# Output of a DFT surrogate for possibly hypothetical materials (not first-principles results)

At the ML-r2SCAN level, Sn2GaMg in No. 65 shows a plasma frequency ωp of 9.15 eV. At the ML-r2SCAN level, Au2Mg2Ca in No. 99 shows a plasma frequency ωp of 5.92 eV. According to ML-r2SCAN, Gd8ZnGePd4Rh in No. 4 has a plasma frequency ωp of 2.20 eV. According to ML-r2SCAN, Pd2Mg5 in No. 72 has a plasma frequency ωp of 6.01 eV. At the ML-r2SCAN level, CuIr2Hf in No. 225 shows a plasma frequency ωp of 4.83 eV. At the ML-r2SCAN level, Hf2AcN3 in No. 194 shows a plasma frequency ωp of 4.22 eV. At the ML-r2SCAN level, Sc4MgZr in P4/mmm shows a plasma frequency ωp of 2.55 eV. According to ML-r2SCAN, Ga2Pd9Sc in No. 123 has a plasma frequency ωp of 3.81 eV. According to ML-r2SCAN+rVV10, WAl2S6 in No. 12 has a plasma frequency ωp of 0.71 eV. At the ML-r2SCAN level, AlV7 in No. 139 shows a plasma frequency ωp of 3.11 eV. At the ML-r2SCAN level, Mg2Y2In3 in Cmcm shows a plasma frequency ωp of 2.80 eV. According to ML-r2SCAN, Al4Ni2LaY in No. 38 has a plasma frequency ωp of 3.37 eV.